crystal	space group	theory	shear modulus [GPa]
MgP2N4	Pnnm	ML-r2SCAN+rVV10	114
Al5BiP4	Cmc2_1	ML-r2SCAN+rVV10	42.2
CoSn12	Im-3	ML-PBEsol	25.4
Ba9Mg2Al10Ag2Au2	R3m	ML-r²SCAN	18.7